Surrogate-model predictions for possibly hypothetical materials:

[ML-r2SCAN+rVV10 with HSE06 band edges] Cu(100) contact to α-In₂Se₃ monolayer (octahedral In down) (remark: this method failed a lab check): electron barrier height = -0.44 eV